# Values estimated by a neural network (not simulated directly)

Formula	Space group	Method	Remark	Result
a-Co₇₈Zr₂₂	-	ML-DFT-r2SCAN	a learned potential made the glass; the modulus is about 15% above a fully relaxed glass's	Young's modulus 133 GPa
cubic CaF₂(111)/trigonal HfS₂(0001) heterostructure	-	ML-r²SCAN+rVV10 with HSE06 band edges	-	valence offset (film less substrate) -2.74 eV
non-crystalline As₈W₈₈S₄	-	ML-r²SCAN+rVV10	a learned potential made the glass	formation energy 0.34 eV/atom
amorphous SiO₂/HfO₂ with a mixed-oxide dipole layer (75% V, 25% Ho)	-	ML-DFT-r2SCAN	a learned potential made the glass; this method failed a lab check; the HfO2 is largely crystalline	threshold shift -0.195 V
PtGe₂–6H-SiC(0001) interface	-	ML-r²SCAN with HSE06 band edges	this method failed a lab check	electron barrier 1.41 eV
2L-Sn₂Cr₂Se₅	-	ML-r²SCAN+rVV10	this method failed a lab check	work of separation 0.371 J/m²
W₃Ni on ZrO₂, with 7 O/nm² at the interface	-	ML-DFT-r2SCAN	a learned potential made the glass; this method failed a lab check	effective work function 4.43 eV
H₂₅C₂₆N₄O₇	#14	ML-G0W0 with spin-orbit coupling	-	estimated band gap 3.77 eV
amorphous SiO₂/HfO₂ with a mixed-oxide dipole layer (75% Eu, 25% Nb)	-	ML-DFT-r2SCAN	a learned potential made the glass; this method failed a lab check; the HfO2 is largely crystalline	threshold shift -0.315 V
interface of β-(Al₀.₆₂₅Ga₀.₃₇₅)₂O₃ with β-(Al₀.₃₇₅Ga₀.₆₂₅)₂O₃ grown on β-Ga₂O₃(2̄01)	-	an ML model of a dielectric-dependent hybrid with spin–orbit coupling	this method failed a lab check	electron barrier from the first layer into the second -0.45 eV
Fe₄O₃	#166	ML-r²SCAN, quasi-harmonic to first order	-	mean linear thermal expansion at 300 K by r2SCAN 12.5 10⁻⁶/K
Ba₅Ca₄MnAsHF₁₆	#166	ML-DFT-r2SCAN	-	bulk modulus 65 GPa